Crystal; Space group; Method; Total (electronic + ionic) dielectric constant
Ba3Te2O9; P63/mmc, hexagonal; ML-r²SCAN; 15
ErLuO3; Pnma; ML-r2SCAN+U and HSE06; 31
Sr2Ti6Te11N2; C2/m, monoclinic; ML-r2SCANh; 34
Co2P2O7; Pnn2; ML-r2SCAN+U; 8
Rb2SiP2; Ibam, orthorhombic; ML-HSEsol; 9
double perovskite Nd2CoMnO6; -; ML-r2SCAN+U and HSE06; 19
K4Na4Ti4Ni6O21; P-1, triclinic; ML-r²SCAN; 12
KCrPdSe4; P21, monoclinic; ML-r2SCAN and r2SCAN+rVV10; 13
GaAlTe3; Cc, monoclinic; ML-r2SCANh; 11
Y3NbO7; C2221; ML-HSE06; 28
AlAsO3; P6322; ML-r²SCAN; 7
LaMgSiO4F; C2/c, monoclinic; ML-r²SCAN; 15